These calculated values have been blurred a little, so none is exact

{"formula": "ferroelectric orthorhombic HfO2", "case": "Zr_Hf substitution beside magnesium at a hafnium site", "xc": "approximate HSE06", "remark": "the host may rearrange around Mg_Hf–Zr_Hf(+1); the host may rearrange around Mg_Hf(+1)", "stabilization energy of the pair in Mg_Hf(+1) + Zr_Hf(0) → Mg_Hf–Zr_Hf(+1) [eV]": 0.66}
{"formula": "HfZrO4", "sg": "Pc", "case": "nearest-neighbour pair of Mg at a site normally held by Hf and N on the O sublattice, an ordered alloy", "xc": "approximate HSE06", "remark": "the host may rearrange around Mg_Hf(+1); a lower state of Mg_Hf(+1) may be missing; the host may rearrange around N_O(+7); N_O(+7) may not be converged", "equilibrium binding energy at the host's own trapped hole's level [eV]": 1.49}
{"formula": "wurtzite GaN", "case": "C_Ga-Li_Ga pair", "xc": "approximate HSE06", "binding energy (positive if they attract) (between neutral defects) [eV]": 4.38}
{"formula": "4H-SiC", "sg": "P63mc", "case": "As occupying one Si site in the first coordination shell of the P_C substitutional defect", "xc": "approximate HSE06", "remark": "As_Si–P_C(+2) can rearrange into a lower defect", "binding energy (positive if they attract) (As_Si(+1) + P_C(+1) → As_Si–P_C(+2)) [eV]": -0.12}
{"formula": "2H-MoS2", "sg": "P63/mmc", "case": "N on the S sublattice and Cl substituting for S side by side", "xc": "approximate HSE06", "binding energy for Cl_S(+1) + N_S(-1) → Cl_S–N_S(0) [eV]": 0.78}
{"formula": "β-Si3N4", "case": "Sb interstitial, q = +1", "xc": "approximate r2SCAN", "migration energy (along [0 0 1]) [eV]": 0.15}
{"formula": "sapphire (Al2O3)", "case": "Zn-on-Al substitution paired with an extra H atom between lattice sites at nearest-neighbour distance", "xc": "approximate HSE06", "transition level above valence band (+2/+1) [eV]": 0.49}
{"formula": "zinc-blende AlAs", "case": "Te on the As site paired with a As vacancy in the +2 charge state", "xc": "approximate HSE06", "remark": "The guest and the vacancy have formal charges of one sign, so they may repel, and be kept together only by the definition", "hopping barrier for long-range diffusion (in all three dimensions) [eV]": 2.72}